Surrogate-model predictions

ML-predicted HSE06 run on cubic CaF2, W at a site normally held by Ca in the first coordination shell of Be at an interstitial site finished: complex binding energy for total charge -2 = 1.77 eV
estimated DFT-HSE06 run on α-Al2O3 (R-3c), Ge on Al's site next to interstitial vanadium (V, which isn't a vacancy) finished: pairing energy (Ge_Al⁰ + vanadiumᵢ¹⁺ -> (Ge_Al-vanadiumᵢ)¹⁺, energy released on pairing) = 1.33 eV
ML-predicted HSE06 run on zinc-blende GaAs, Zn on the Ga sublattice next to W at a site normally held by Ga finished: complex binding energy for total charge -1 = 0.07 eV
ML-HSE06 run on 4H-SiC, Al_Si-Cl_C pair (remark: shallow levels aren't counted) finished: ε(+2/+1) − E_V = 2.24 eV
ML-HSE06 run on silicon, In on Si's site next to Zn on Si's site finished: energy gain upon In_Si(0) + Zn_Si(+1) → In_Si–Zn_Si(+1) = 1.47 eV
ML-estimated HSE06 run on h-BN, substitutional Mo on the B site with one H atom in an interstitial position as its nearest neighbour finished: fixed-charge binding energy for Mo_B(+1) + H_i(+1) → Mo_B–H_i(+2) = 0.59 eV
ML-HSE06 run on β-Si3N4, Li_Si-P_N complex finished: binding energy (positive if they attract) (Li_Si(0) + P_N(+1) → Li_Si–P_N(+1)) = 5.25 eV
ML-HSE06 run on Hf0.5Zr0.5O2 in hafnia's polar orthorhombic form, with Hf and Zr in alternate (001) planes, substitutional Zn on the Hf site and one Mg atom in place of a host Hf atom side by side (remark: shallow levels aren't counted) finished: ε(0/-1) − E_V = 1.18 eV
ML-predicted HSE06 run on hexagonal GeO2, nearest-neighbour configuration of interstitial C and Ta at a site normally held by Ge finished: binding energy in the neutral charge state = 1.67 eV
estimated HSE06 run on rock-salt MgO, complex of phosphorus substituting for magnesium and a vacant magnesium site finished: energy gain upon P_Mg(+3) + v_Mg(-1) → P_Mg–v_Mg(+2) = 2.12 eV
ML-predicted HSE06 run on wurtzite GaN (P63mc), Na_Ga-V_N pair (remark: shallow levels aren't counted) finished: transition level above valence band (+1/-1) = 1.31 eV
estimated HSE06 run on Sc2O3, vacancy-assisted Cl on O sites (with V_O) in the +3 charge state, bixbyite finished: migration enthalpy = 1.82 eV
ML-HSE06 run on monoclinic ZrO2 (P21/c), In_Zr-Ta_Zr complex finished: binding energy evaluated at mid-gap = 0.28 eV
ML-HSE06 run on bulk 2H-WSe2, Sr_W-Cl_i complex (remark: shallow levels aren't counted) finished: depth of the -2/-3 level below the CBM = 0.03 eV
ML-estimated HSE06 run on monoclinic HfO2, Al_Hf substitution paired with a Hf atom at an interstitial site finished: energy released by the reaction Al_Hf(-1) + Hf_i(+2) → Al_Hf–Hf_i(+1) = 1.73 eV
ML-predicted HSE06 run on cuprite Cu2O, complex of Ga substituting for Cu and a Ni interstitial (remark: shallow levels aren't counted) finished: +1/0 charge-state transition energy above the VBM = 1.2 eV
estimated HSE06 run on diamond, 1NN complex of the F_i defect with the P-on-C substitution finished: binding energy (positive if they attract) (Fermi level at the conduction band's bottom) = 0.48 eV
ML-predicted HSE06 run on rutile SnO2, complex of one S atom in place of a host O atom and the Mn_i defect at nearest-neighbour separation finished: energy released by the reaction S_O(+2) + Mn_i(+3) → S_O–Mn_i(+5) = -0.9 eV
ML-HSE06 run on wurtzite AlN, Sr_Al substitutional defect adjacent to the S_N substitutional defect (remark: shallow levels aren't counted) finished: thermodynamic +2/+1 level above the valence band = 0.4 eV
ML-predicted HSE06 run on β-Ga2O3 (C2/m), nearest-neighbor pair of a Li_i interstitial and an extra, interstitial Cl atom (remark: shallow levels aren't counted) finished: +1/0 level, VBM-referenced = 3.04 eV
estimated HSE06 run on zinc-blende AlAs, La on Al's site next to interstitial N finished: binding energy (positive if they attract) (La_Al(0) + N_i(-1) → La_Al–N_i(-1)) = 0.29 eV
ML-HSE06 run on wurtzite ZnO, Ti on the Zn site next to Ti substituting for Zn (remark: shallow levels aren't counted) finished: thermodynamic charge transition level (+3/+2) from the valence band = 1.67 eV
estimated HSE06 run on hafnon, HfSiO4, nearest-neighbor pair of substitutional B on the Si sublattice and an Al atom occupying a Si site finished: binding energy (positive if they attract) (Al_Si(-1) + B_Si(-1) → Al_Si–B_Si(-2)) = -0.23 eV
estimated r2SCAN run on bixbyite Y2O3, interstitial Hf atoms, q = +2 finished: migration barrier = 2.18 eV
estimated HSE06 run on diamond-cubic Ge, Cl interstitial as a nearest neighbour of substitutional P on the Ge site (remark: shallow levels aren't counted) finished: +2/+1 ionization level above the VBM = 0.27 eV
estimated HSE06 run on zinc-blende CdTe, aluminum replacing a cadmium atom paired with tungsten replacing a cadmium atom finished: energy released by the reaction Al_Cd(+1) + W_Cd(+1) → Al_Cd–W_Cd(+2) = -0.15 eV
ML-estimated HSE06 run on cubic BAs, Sn on the B site paired with interstitial F finished: energy released by the reaction Sn_B(+1) + F_i(-1) → Sn_B–F_i(0) = 0.78 eV
surrogate HSE06 run on tetragonal SrTiO3 (I4/mcm), nearest-neighbor pair of W at a Ti site and a C atom occupying an O site (remark: shallow levels aren't counted) finished: +8/+6 level relative to the VBM = 1.69 eV
surrogate r2SCAN run on Y3Al5O12 (Ia-3d), +5 state of As_int, garnet finished: migration enthalpy = 1.74 eV
ML-predicted HSE06 run on In0.5Ga0.5As, with In and Ga in alternate (001) planes (the real alloy is mostly random), Nb substituting for In next to a Ni atom at an interstitial site finished: charge-conserving binding energy for Nb_In(0) + Ni_i(0) → Nb_In–Ni_i(0) = 0.27 eV
ML-HSE06 run on 2H-MoS2 (P63/mmc), one Sn atom in place of a host Mo atom paired with the N-on-S substitution at nearest-neighbour distance finished: neutral complex dissociation energy = 0.24 eV
surrogate HSE06 run on InGaZnO4 (P2/m), Cd_In-Sn_Zn complex, an ordered alloy finished: binding energy (positive if they attract) (Fermi level at mid-gap) = 0.68 eV